{"formula": "SrZr₂In₃Cu₅", "sg": "Cmce", "xc": "ML-r2SCAN meta-GGA", "wavelength at the reflectance minimum [nm]": 456}
{"formula": "SrY₃Mg₂", "sg": "P-6m2", "xc": "ML-r2SCAN+rVV10", "net magnetization [μ_B/atom]": 0.00}
{"formula": "Hf₂ScRh₃", "sg": "P-3m1", "xc": "ML-r2SCAN meta-GGA", "electronic density of states at the Fermi level N(EF) [per eV per atom]": 0.8}
{"formula": "Mn₃Cr₆Sn₂Ir₂", "sg": "P4₂/mcm", "xc": "ML-r2SCAN meta-GGA", "largest intraband plasma frequency [eV]": 2.9}
{"formula": "CaAuGa₆", "sg": "P4/mmm", "xc": "ML-r2SCAN meta-GGA", "B/G ratio": 4.2}
{"formula": "Pd2Zn5", "sg": "C2/c", "xc": "ML-r2SCAN meta-GGA", "T_vis of a 10 nm film [%]": 35}
{"formula": "Na₄TiO₃", "sg": "Cc", "xc": "ML-r2SCAN shifted to the HSE06 gap", "photovoltaic efficiency limit of a 0.5 μm film from direct optical transitions [%]": 16}
{"formula": "Mg₃Sc₈Ge₁₂PtRh₁₄", "sg": "Pmma", "xc": "ML-r2SCAN meta-GGA", "rms electron group velocity at EF [×10⁵ m/s]": 3.9}
{"formula": "YInCuAgSe4", "sg": "Cmm2", "xc": "ML-r2SCAN meta-GGA", "ionic part of the relative permittivity": 7}
{"formula": "GdTeBr", "sg": "Cmc2₁", "xc": "ML-r2SCAN+rVV10 shifted to the HSE06 gap", "589 nm absorption coefficient due to k-conserving transitions [per μm]": 0}
{"formula": "Sn₆ZrTi₂", "sg": "P6/mmm", "xc": "ML-r2SCAN meta-GGA", "hyperbolic bandwidth [eV]": 0.00}
{"formula": "Ag₂In₂SiSe₆", "sg": "Cc", "xc": "ML-r2SCAN meta-GGA", "vibrational Helmholtz free energy at 200 K [meV per atom]": -8}
{"formula": "Mg₂FeSb₂As₄", "sg": "P2₁/c", "xc": "ML-HSE06 hybrid DFT", "predicted direct band gap with SOC [eV]": 0.9}
{"formula": "BaTi₂O₆", "sg": "P-31m", "xc": "ML-r2SCAN meta-GGA", "electron effective mass mn* (density of states) [m_e]": 9}
{"formula": "ThSiO₄", "sg": "I4₁/amd", "xc": "ML-r2SCAN meta-GGA", "max. phonon frequency [1/cm]": 1049}
{"formula": "fcc Al(100) deposited on cubic BeS(100)", "xc": "ML-r2SCAN+rVV10", "interface dipole Δ [eV]": -0.5}
{"formula": "Mn₆BaSb", "sg": "P-6m2", "xc": "ML-r2SCAN meta-GGA", "imaginary dielectric function ε2 (interband only) at 1.25 eV": 22}
{"formula": "Ca7Y7Be2Cd2Te4", "sg": "Pm", "xc": "ML-r2SCAN meta-GGA", "B [GPa]": 41}
{"formula": "P-3m1 ZrTe2(0001) on I4/mmm ZrAl3(101)", "xc": "ML-r2SCAN+rVV10", "contact potential difference Φ(film) − Φ(substrate) [eV]": 0.7}
{"formula": "Ba3Nb2VO9", "sg": "P21", "xc": "ML-r2SCAN+U", "V/N [Å³/atom]": 14}
{"formula": "Cs₄Na₂Tl₉Cl₁₅", "sg": "R3", "xc": "ML-r2SCAN+rVV10", "predicted minimum vertical gap between the valence and conduction bands [eV]": 3.6}
{"formula": "K₈PbTe₆", "sg": "I-42m", "xc": "ML-r2SCAN+rVV10", "net magnetization [μ_B/atom]": 0.00}
{"formula": "C17H19ClO2S", "sg": "Pc", "xc": "ML-r2SCAN+rVV10", "energy separation ΔE to the next valence band [eV]": 0.00}
{"formula": "CaZn₂Si₂", "sg": "I4₁/acd", "xc": "ML-r2SCAN meta-GGA", "unscreened Drude ħω_p [eV]": 3.6}